Neural-network predictions for materials that may not exist (not first-principles results):

amorphous Al–Si–Te (62 at.% Al, 21 at.% Si and 17 at.% Te)
functional: ML-DFT (r2SCAN)
remark: a learned potential made the glass
mass density: 3.73 g/cm3

amorphous Si–S (53 at.% Si and 47 at.% S)
functional: ML-r²SCAN+rVV10
remark: a learned potential made the glass
mass density: 2.12 g/cm3

amorphous Al43Mg33Zr13Ti11 oxide
functional: ML-r²SCAN+rVV10
remark: a learned potential made the glass
mass density: 3.54 g/cm3

amorphous Al–In–Ge–As (33 at.% Al, 28 at.% In, 33 at.% Ge and 6 at.% As)
functional: ML-r²SCAN+rVV10
remark: a learned potential made the glass
mass density: 5.30 g/cm3